Machine-learning estimates, not calculations

At the ML-estimated HSE06 hybrid DFT level, F on O's site next to Mn on Al's site in α-Al2O3 in R-3c shows a binding energy (neutral defects, positive if bound) of 5.37 eV.
According to ML-estimated HSE06 hybrid DFT, Ti on the Ga site next to Cd on the Ga site in β-Ga2O3 in C2/m, no. 12 has a binding energy (Cd_Ga⁺ + Ti_Ga⁺ → (Cd_Ga–Ti_Ga)²⁺, positive if bound) of -0.07 eV.
At the ML-estimated HSE06 hybrid DFT level, Br on the Si site next to Be on the Si site in β-CSi shows a binding energy (EF at the VBM, positive if bound) of 1.17 eV.
At the estimated HSE06 hybrid DFT level, Si on the As site next to Sc on the Ga site in zinc-blende AsGa shows a binding energy (neutral defects, positive if bound) of 0.04 eV.
At the ML-predicted HSE06 hybrid DFT level, interstitial N next to Ba on the Hf site in monoclinic HfO2 in P21/c, no. 14 shows a binding energy (neutral defects, positive if bound) of 3.23 eV.
At the surrogate HSE06 hybrid DFT level, Re on the Sn site next to Lu on the Sn site in α-OSn in P4/nmm, no. 129 shows a binding energy (Lu_Sn⁻ + Re_Sn²⁺ → (Lu_Sn–Re_Sn)⁺, positive if bound) of 0.6 eV.
At the ML-HSE06 hybrid DFT level, a vacancy on the Zn sublattice next to Ge on the Ga site in GaInO4Zn in P2/m, no. 10 (chemically ordered alloy) shows a binding energy (neutral defects, positive if bound) of 2.33 eV.
At the ML-HSE06 hybrid DFT level, P on Te's site next to interstitial K in ZnTe in F-43m shows a binding energy (EF at the VBM, positive if bound) of 0.49 eV.
At the ML-predicted HSE06 hybrid DFT level, Zn on the Al site next to Y on the Al site in w-AlN shows a binding energy (Y_Al⁰ + Zn_Al⁺ → (Y_Al–Zn_Al)⁺, positive if bound) of 0.23 eV.
At the estimated HSE06 hybrid DFT level, interstitial Mn next to Si on the Ce site in ceria (CeO2) in Fm-3m, no. 225 shows a binding energy (Si_Ce⁰ + Mn_i⁺ → (Si_Ce–Mn_i)⁺, positive if bound) of 1.49 eV.
According to ML-estimated HSE06 hybrid DFT, Cu on the Cd site next to Be on the Cd site in cubic CdTe has a binding energy (Be_Cd⁰ + Cu_Cd⁻ → (Be_Cd–Cu_Cd)⁻, positive if bound) of -0.01 eV.
At the ML-predicted HSE06 hybrid DFT level, interstitial F next to interstitial Cl in zircon-type HfO4Si shows a binding energy (neutral defects, positive if bound) of 3.11 eV.
According to estimated HSE06 hybrid DFT, Hf on B's site next to Sn on B's site in h-BN in P63/mmc has a binding energy (Hf_B⁺ + Sn_B⁻ → (Hf_B–Sn_B)⁰, positive if bound) of 1.64 eV.
At the estimated HSE06 hybrid DFT level, W on the Zr site next to Ta on the Zr site in m-O2Zr shows a binding energy (Ta_Zr⁺ + W_Zr²⁺ → (Ta_Zr–W_Zr)³⁺, positive if bound) of -0.18 eV.
According to ML-estimated HSE06 hybrid DFT, Re on Si's site next to interstitial H in β-Si3N4 in P63/m has a binding energy (Re_Si⁰ + H_i⁻ → (Re_Si–H_i)⁻, positive if bound) of 1.2 eV.
According to ML-estimated HSE06 hybrid DFT, C on the N site next to As on the Ga site in hexagonal GaN has a binding energy (EF at midgap, positive if bound) of 1.86 eV.